ML estimates for known or invented materials (not calculations):

ML-r2SCAN with spin–orbit coupling run on K2CeMg3SnS8 in P-1 finished: CB spin splitting = 0 meV